amorphous In57Si43 oxynitride with 36% N; ML-DFT-r2SCAN (remark: a learned potential made the glass); formation energy: -1.79 eV/atom
melt-quenched amorphous Ge–As–Se (5 at.% Ge, 54 at.% As and 41 at.% Se); ML-r2SCAN+rVV10 (remark: a learned potential made the glass); density: 4.48 g/cm³